| crystal | theory | barrier height Φ_Bn [eV] |
|---|---|---|
| Mg(0001) deposited on ThO2(110) | ML-r²SCAN+rVV10 with HSE06 band edges | 2.0 |
| RuAl(110) deposited on CaTiO3(100) | ML-r²SCAN+rVV10 with HSE06 band edges | 0.2 |
| CuZn(110) on AlF3(10−10) (rhombohedral trifluoride structure) | ML-r²SCAN+rVV10 with HSE06 band edges | 2.4 |
| Os(0001) on Li2O(111) (antifluorite structure) | ML-r²SCAN+rVV10 with HSE06 band edges | 5.4 |
| Ni(111) on ZnGa2O4(001) (spinel structure) | ML-r²SCAN+rVV10 with HSE06 band edges | 1.2 |
| Os(0001) deposited on Sn-ended SrSnO3(010) | ML-r²SCAN+rVV10 with HSE06 band edges | 1.1 |
| Ir(001) deposited on WO3(−101) | ML-r²SCAN+rVV10 with HSE06 band edges | 0.1 |
| Ga(010) deposited on Na2O(111) | ML-r²SCAN+rVV10 with HSE06 band edges | 2.6 |
| CuZn(110) deposited on BaO-ended BaZrO3(001) | ML-r²SCAN+rVV10 with HSE06 band edges | 1.9 |
| Sn(100) deposited on Ta3N5(110) | ML-r²SCAN+rVV10 with HSE06 band edges | 0.2 |
| Pd(111) on Nb2O5(100) (B-type pentoxide structure) | ML-r²SCAN+rVV10 with HSE06 band edges | 0.6 |
| CuAu(101) on Ga2O3(11−20) (corundum structure) | ML-r²SCAN+rVV10 with HSE06 band edges | 0.9 |